Rough figures, taken from calculations and perturbed at random

{"formula": "TiO2", "sg": "I41/amd", "case": "+2 state of the interstitial Ru atom, anatase", "xc": "approximate r2SCAN", "migration barrier (in all three dimensions) [eV]": 1.41}
{"formula": "HfO2", "sg": "Pca21", "case": "Ta_Hf substitutional defect and Sr occupying one Hf site side by side", "xc": "approximate HSE06", "remark": "some electrons of Sr_Hf–Ta_Hf(-4) may be the host's own; some electrons of Sr_Hf–Ta_Hf(-5) may be the host's own; Sr_Hf–Ta_Hf(-5) may not be converged", "energy of the -4/-5 transition above the valence band top [eV]": 5.86}
{"formula": "SiC", "case": "+3 state of Ga on interstitial sites, 3C", "xc": "approximate r2SCAN", "energy barrier for diffusion (excluding formation) (in all three dimensions) [eV]": 2.78}
{"formula": "alpha-quartz GeO2", "case": "vacancy of O next to a vacancy of O", "xc": "approximate HSE06", "remark": "at or just beyond a band edge in HSE06", "transition level above valence band (-1/-2) [eV]": 5.67}
{"formula": "monoclinic ZrO2", "case": "Y-on-Zr substitution and one Al atom in place of a host Zr atom on neighbouring sites", "xc": "approximate HSE06", "energy released by the reaction Al_Zr(-1) + Y_Zr(-1) → Al_Zr–Y_Zr(-2) [eV]": 0.06}
{"formula": "α-quartz SiO₂", "case": "migration of the vanadium interstitial, q = +2, unpaired electrons: 3", "xc": "approximate r2SCAN meta-GGA", "migration barrier along [0 0 1] [eV]": 0.64}
{"formula": "Ga2O3", "sg": "C2/m", "case": "Sn migration by the interstitial mechanism, β-phase, charge +2", "xc": "approximate r2SCAN", "rate-limiting migration barrier (along [0 1 0]) [eV]": 0.81}
{"formula": "w-AlN", "case": "complex of an O atom occupying a N site and the N vacancy", "xc": "approximate HSE06", "energy of the +2/+1 transition above the valence band top [eV]": 3.12}
{"formula": "Hf0.5Zr0.5O2 in hafnia's polar orthorhombic form, with Hf and Zr in alternate (001) planes", "case": "nearest-neighbor pair of an O atom at an interstitial site and substitutional Si on the Hf sublattice", "xc": "approximate HSE06", "binding energy (positive if they attract) (Si_Hf(0) + O_i(0) → Si_Hf–O_i(0)) [eV]": 0.72}
{"formula": "Al2O3", "sg": "C2/m", "case": "Mg substituting Al and migrating via a Al vacancy [-4], θ-phase", "xc": "approximate r2SCAN", "migration barrier (along [0 1 0]) [eV]": 2.53}
{"formula": "Y2O3", "sg": "Ia-3", "case": "+5 state of interstitially diffusing Sb, bixbyite", "xc": "approximate r2SCAN", "remark": "r2SCAN's barrier changed by -0.42 eV from the smaller supercell to the larger, so it may not be converged in the cell's size; In r2SCAN a form with the displaced host atom further from the guest, or the host further rearranged, lies up to 0.3 eV below the lowest compact form", "energy barrier for diffusion (excluding formation) (in all three dimensions) [eV]": 1.65}
{"formula": "crystalline InGaZnO4, with Ga and Zn ordered in rows", "case": "Zn at a site normally held by Ga as a nearest neighbour of the In monovacancy", "xc": "approximate HSE06", "remark": "Zn_Ga–v_In(0) can rearrange into a lower defect; the host may rearrange around Zn_Ga–v_In(0); Zn_Ga–v_In can rearrange into a lower defect; the host may rearrange around v_In(0)", "neutral complex dissociation energy [eV]": 1.47}
{"formula": "C", "case": "Si on interstitial sites, q = 0, diamond-cubic, unpaired electrons: 2", "xc": "approximate r2SCAN", "remark": "If the spin changes on the way, to 0 unpaired electrons, the barrier in r2SCAN could be as low as 4.75 eV; If the spin changes on the way, to 0 unpaired electrons, the barrier in HSE06 could be as low as 4.83 eV, or lower if opposite spins part", "migration energy (in all three dimensions) [eV]": 6.63}
{"formula": "silicon", "case": "Al_Si-Au_Si complex", "xc": "approximate HSE06", "0/-1 ionization level above the VBM [eV]": 0.69}
{"formula": "zircon-type HfSiO4", "case": "Y on Hf's site next to a vacancy of O", "xc": "approximate HSE06", "binding energy (positive if they attract) (Y_Hf(-1) + v_O(-2) → Y_Hf–v_O(-3)) [eV]": -0.58}
{"formula": "2H-WS2", "sg": "P63/mmc", "case": "V_S-V_S pair", "xc": "approximate HSE06", "0/-1 charge-state transition energy above the VBM [eV]": 0.82}